Machine-learning estimates, not calculations

formula; functional; remark; work of separation [J/m²]
cubic YB12(111)/monoclinic Te2O5(100) interface; ML-r²SCAN+rVV10; this method failed a lab check: work of separation; 2.5
Fe(110) on SnO2(101); ML-r²SCAN+rVV10; this method failed a lab check: a work of adhesion's change between two substrates; 2.9
orthorhombic ZnSiN2(010)/orthorhombic GeAsSe(001) interface; ML-r²SCAN+rVV10; -; 0.6
cubic TbHg(111)/bcc Mo(110) interface; ML-r²SCAN+rVV10; -; 3.2
orthorhombic Ni3B(001)/tetragonal TaO2(100) interface; ML-r²SCAN+rVV10; -; 2.3
orthorhombic Mo2C(010)/α-V3S(101) interface; ML-r²SCAN+rVV10; -; 4.9
cubic GaAs(111)B/cubic ZnSe(111)A interface; ML-r²SCAN+rVV10; -; 1.9
cubic GaP(110)/cubic Li2AgSb(110) interface; ML-r²SCAN+rVV10; -; 0.8
tetragonal Zr2Si(001)/hexagonal CrSi2(10-10) interface; ML-r²SCAN+rVV10; this method failed a lab check: work of separation; 4.2
tetragonal Ti4O5(101)/orthorhombic NiGe(101) interface; ML-r²SCAN+rVV10; -; 3.4
Ce(001) on Si-ended CoSi(111) (FeSi structure); ML-r²SCAN+rVV10; this method has passed no lab check, and failed one on pairs that react; 3.8
orthorhombic antiperovskite Ba3GeO(010)/rhombohedral RbLaO2(10-14) interface; ML-r²SCAN+rVV10; -; 0.7